# Properties predicted by machine learning for possibly hypothetical materials (not calculations)

Within ML-r2SCAN with hybrid band edges, BDyO₃/GaN (remark: a learned potential made the glass; this method failed a lab check; 4f levels left out) is found to have a conduction band lineup (BDyO₃ measured from GaN) of 2.74 eV. Within ML-HSE06 + SOC, the interface of Ge with In₀.₅₆₂₅Al₀.₄₃₇₅As₀.₃₁₂₅P₀.₆₈₇₅ grown on Si₀.₈₇₅Sn₀.₁₂₅(001) (remark: this method failed a lab check) is found to have a valence band lineup (Ge measured from In₀.₅₆₂₅Al₀.₄₃₇₅As₀.₃₁₂₅P₀.₆₈₇₅) of 0.99 eV.